Predictions of a model fitted to DFT for possibly hypothetical materials (not first-principles results)

compound	method	remark	result
ZnCdSe (Zn content 12.5%)/InAsP (P content 43.75%) heterostructure on a (001) Zn₀.₂₅Cd₀.₇₅Se substrate	ML-HSE06 with spin–orbit coupling	this method failed a lab check	ΔE_v (Zn₀.₁₂₅Cd₀.₈₇₅Se relative to InAs₀.₅₆₂₅P₀.₄₃₇₅) -0.60 eV
In0.4375Ga0.5625As0.4375Sb0.5625/InAs on InP(001)	ML-HSE06 with spin–orbit coupling	this method failed a lab check	ΔE_v (In₀.₄₃₇₅Ga₀.₅₆₂₅As₀.₄₃₇₅Sb₀.₅₆₂₅ relative to InAs) 0.48 eV
InP/AlGaSb (Al content 81.25%) heterostructure on a (001) InP substrate	ML-HSE06 with spin–orbit coupling	this method failed a lab check	ΔE_v (InP relative to Al₀.₈₁₂₅Ga₀.₁₈₇₅Sb) -0.98 eV
In₀.₄₃₇₅Ga₀.₅₆₂₅As₀.₆₈₇₅P₀.₃₁₂₅/InAsP (P content 93.75%) heterostructure on a (110) GaAs substrate	ML-HSE06 with spin–orbit coupling	this method failed a lab check	ΔE_v (In₀.₄₃₇₅Ga₀.₅₆₂₅As₀.₆₈₇₅P₀.₃₁₂₅ relative to InAs₀.₀₆₂₅P₀.₉₃₇₅) 0.19 eV
GaAs/Hg₀.₃₇₅Zn₀.₆₂₅S₀.₅Se₀.₅ heterostructure on a (110) Ge substrate	ML-HSE06 with spin–orbit coupling	this method failed a lab check	ΔE_v (GaAs relative to Hg₀.₃₇₅Zn₀.₆₂₅S₀.₅Se₀.₅) 0.75 eV
InAs/In0.1875Al0.5Ga0.3125As0.3125Sb0.6875 on InAs0.625P0.375(001)	ML-HSE06 with spin–orbit coupling	this method failed a lab check	ΔE_v (InAs relative to In₀.₁₈₇₅Al₀.₅Ga₀.₃₁₂₅As₀.₃₁₂₅Sb₀.₆₈₇₅) -0.28 eV
GaP0.5Sb0.5/In0.375Ga0.625P on GaAs(001)	ML-HSE06 with spin–orbit coupling	this method failed a lab check	ΔE_v (GaP₀.₅Sb₀.₅ relative to In₀.₃₇₅Ga₀.₆₂₅P) 0.83 eV
InPSb (Sb content 37.5%)/HgCdTe (Hg content 43.75%) heterostructure on a (001) MgTe substrate	ML-HSE06 with spin–orbit coupling	this method failed a lab check	ΔE_v (InP₀.₆₂₅Sb₀.₃₇₅ relative to Hg₀.₄₃₇₅Cd₀.₅₆₂₅Te) 0.13 eV
AlAsP (P content 50%)/In₀.₀₆₂₅Al₀.₃₇₅Ga₀.₅₆₂₅As₀.₁₈₇₅P₀.₈₁₂₅ heterostructure on a (110) Ge substrate	ML-HSE06 with spin–orbit coupling	this method failed a lab check	ΔE_v (AlAs₀.₅P₀.₅ relative to In₀.₀₆₂₅Al₀.₃₇₅Ga₀.₅₆₂₅As₀.₁₈₇₅P₀.₈₁₂₅) -0.26 eV
InGaP (In content 25%)/In₀.₅Al₀.₂₅Ga₀.₂₅P heterostructure on a (001) GaAs substrate	ML-HSE06 with spin–orbit coupling	this method failed a lab check	ΔE_v (In₀.₂₅Ga₀.₇₅P relative to In₀.₅Al₀.₂₅Ga₀.₂₅P) 0.22 eV
Si0.96875Sn0.03125/Si0.75Ge0.25 on Si0.84375Ge0.15625(110)	ML-HSE06 with spin–orbit coupling	this method failed a lab check	ΔE_v (Si₀.₉₆₈₇₅Sn₀.₀₃₁₂₅ relative to Si₀.₇₅Ge₀.₂₅) -0.12 eV
AlAsSb (Sb content 43.75%)/InP heterostructure on a (001) InP substrate	ML-HSE06 with spin–orbit coupling	this method failed a lab check	ΔE_v (AlAs₀.₅₆₂₅Sb₀.₄₃₇₅ relative to InP) 0.40 eV
AlAsSb (Sb content 81.25%)/In₀.₅₆₂₅Ga₀.₄₃₇₅As₀.₅Sb₀.₅ heterostructure on a (001) GaSb substrate	ML-HSE06 with spin–orbit coupling	this method failed a lab check	ΔE_v (AlAs₀.₁₈₇₅Sb₀.₈₁₂₅ relative to In₀.₅₆₂₅Ga₀.₄₃₇₅As₀.₅Sb₀.₅) -0.27 eV
SiGe (Ge content 96.875%)/Si₀.₇₅Ge₀.₁₅₆₂₅Sn₀.₀₉₃₇₅ heterostructure on a (001) Si₀.₄₃₇₅Ge₀.₅₆₂₅ substrate	ML-HSE06 with spin–orbit coupling	this method failed a lab check	ΔE_v (Si₀.₀₃₁₂₅Ge₀.₉₆₈₇₅ relative to Si₀.₇₅Ge₀.₁₅₆₂₅Sn₀.₀₉₃₇₅) 0.49 eV
ZnCdSe (Zn content 68.75%)/ZnSe heterostructure on a (110) In₀.₂₅Ga₀.₇₅As substrate	ML-HSE06 with spin–orbit coupling	this method failed a lab check	ΔE_v (Zn₀.₆₈₇₅Cd₀.₃₁₂₅Se relative to ZnSe) 0.01 eV
InGaP (In content 25%)/In₀.₀₆₂₅Al₀.₇₅Ga₀.₁₈₇₅As₀.₅P₀.₅ heterostructure on a (110) GaAs substrate	ML-HSE06 with spin–orbit coupling	this method failed a lab check	ΔE_v (In₀.₂₅Ga₀.₇₅P relative to In₀.₀₆₂₅Al₀.₇₅Ga₀.₁₈₇₅As₀.₅P₀.₅) 0.18 eV
In₀.₀₆₂₅Al₀.₁₈₇₅Ga₀.₇₅As/InGaAs (In content 25%) heterostructure on a (110) GaAs₀.₃₇₅Sb₀.₆₂₅ substrate	ML-HSE06 with spin–orbit coupling	this method failed a lab check	ΔE_v (In₀.₀₆₂₅Al₀.₁₈₇₅Ga₀.₇₅As relative to In₀.₂₅Ga₀.₇₅As) -0.04 eV
Zn0.375Cd0.625Se/InAs0.25P0.75 on MgS0.75Te0.25(001)	ML-HSE06 with spin–orbit coupling	this method failed a lab check	ΔE_v (Zn₀.₃₇₅Cd₀.₆₂₅Se relative to InAs₀.₂₅P₀.₇₅) -0.52 eV
GaAs/In₀.₅₆₂₅Al₀.₄₃₇₅As₀.₃₇₅P₀.₆₂₅ heterostructure on a (001) GaP substrate	ML-HSE06 with spin–orbit coupling	this method failed a lab check	ΔE_v (GaAs relative to In₀.₅₆₂₅Al₀.₄₃₇₅As₀.₃₇₅P₀.₆₂₅) 0.42 eV
MgSSe (Se content 6.25%)/GaAsP (P content 18.75%) heterostructure on a (001) InAs₀.₀₆₂₅P₀.₉₃₇₅ substrate	ML-HSE06 with spin–orbit coupling	this method failed a lab check	ΔE_v (MgS₀.₉₃₇₅Se₀.₀₆₂₅ relative to GaAs₀.₈₁₂₅P₀.₁₈₇₅) -2.20 eV
AlAsSb (Sb content 25%)/Al₀.₇₅Ga₀.₂₅P₀.₃₁₂₅Sb₀.₆₈₇₅ heterostructure on a (001) GaSb substrate	ML-HSE06 with spin–orbit coupling	this method failed a lab check	ΔE_v (AlAs₀.₇₅Sb₀.₂₅ relative to Al₀.₇₅Ga₀.₂₅P₀.₃₁₂₅Sb₀.₆₈₇₅) -0.23 eV
In0.5625Al0.1875Ga0.25As/Al0.875Ga0.125As0.25Sb0.75 on GaAs0.5P0.5(001)	ML-HSE06 with spin–orbit coupling	this method failed a lab check	ΔE_v (In₀.₅₆₂₅Al₀.₁₈₇₅Ga₀.₂₅As relative to Al₀.₈₇₅Ga₀.₁₂₅As₀.₂₅Sb₀.₇₅) -0.50 eV
Al0.3125Ga0.6875Sb/InAs0.25P0.75 on InP(001)	ML-HSE06 with spin–orbit coupling	this method failed a lab check	ΔE_v (Al₀.₃₁₂₅Ga₀.₆₈₇₅Sb relative to InAs₀.₂₅P₀.₇₅) 1.01 eV
In₀.₁₈₇₅Ga₀.₈₁₂₅As₀.₁₈₇₅Sb₀.₈₁₂₅/InGaAs (In content 43.75%) heterostructure on a (110) InAs substrate	ML-HSE06 with spin–orbit coupling	this method failed a lab check	ΔE_v (In₀.₁₈₇₅Ga₀.₈₁₂₅As₀.₁₈₇₅Sb₀.₈₁₂₅ relative to In₀.₄₃₇₅Ga₀.₅₆₂₅As) 0.41 eV
In0.1875Ga0.8125As0.625Sb0.375/Si0.1875Ge0.75Sn0.0625 on InP(001)	ML-HSE06 with spin–orbit coupling	this method failed a lab check	ΔE_v (In₀.₁₈₇₅Ga₀.₈₁₂₅As₀.₆₂₅Sb₀.₃₇₅ relative to Si₀.₁₈₇₅Ge₀.₇₅Sn₀.₀₆₂₅) -0.21 eV
InAs/CdSe heterostructure on a (001) AlSb substrate	ML-HSE06 with spin–orbit coupling	this method failed a lab check	ΔE_v (InAs relative to CdSe) 0.79 eV
Si0.96875Ge0.03125/Cd0.25Mg0.75S on Ge(110)	ML-HSE06 with spin–orbit coupling	this method failed a lab check	ΔE_v (Si₀.₉₆₈₇₅Ge₀.₀₃₁₂₅ relative to Cd₀.₂₅Mg₀.₇₅S) 2.17 eV
Ge/SiGe (Ge content 87.5%) heterostructure on a (001) In₀.₁₂₅Ga₀.₈₇₅As substrate	ML-HSE06 with spin–orbit coupling	this method failed a lab check	ΔE_v (Ge relative to Si₀.₁₂₅Ge₀.₈₇₅) 0.07 eV
In₀.₃₇₅Al₀.₆₂₅P₀.₉₃₇₅Sb₀.₀₆₂₅/AlAs₀.₆₈₇₅P₀.₁₈₇₅Sb₀.₁₂₅ heterostructure on a (110) Ge substrate	ML-HSE06 with spin–orbit coupling	this method failed a lab check	ΔE_v (In₀.₃₇₅Al₀.₆₂₅P₀.₉₃₇₅Sb₀.₀₆₂₅ relative to AlAs₀.₆₈₇₅P₀.₁₈₇₅Sb₀.₁₂₅) -0.21 eV
CdMgSe (Cd content 18.75%)/ZnMgSe (Zn content 37.5%) heterostructure on a (001) InAs substrate	ML-HSE06 with spin–orbit coupling	this method failed a lab check	ΔE_v (Cd₀.₁₈₇₅Mg₀.₈₁₂₅Se relative to Zn₀.₃₇₅Mg₀.₆₂₅Se) -0.25 eV
In₀.₇₅Ga₀.₂₅As₀.₆₂₅Sb₀.₃₇₅/In₀.₄₃₇₅Al₀.₅₆₂₅As₀.₅Sb₀.₅ heterostructure on a (110) InP substrate	ML-HSE06 with spin–orbit coupling	this method failed a lab check	ΔE_v (In₀.₇₅Ga₀.₂₅As₀.₆₂₅Sb₀.₃₇₅ relative to In₀.₄₃₇₅Al₀.₅₆₂₅As₀.₅Sb₀.₅) 0.27 eV
InAlAs (In content 12.5%)/Al₀.₆₂₅Ga₀.₃₇₅As₀.₃₇₅Sb₀.₆₂₅ heterostructure on a (001) InP substrate	ML-HSE06 with spin–orbit coupling	this method failed a lab check	ΔE_v (In₀.₁₂₅Al₀.₈₇₅As relative to Al₀.₆₂₅Ga₀.₃₇₅As₀.₃₇₅Sb₀.₆₂₅) -0.65 eV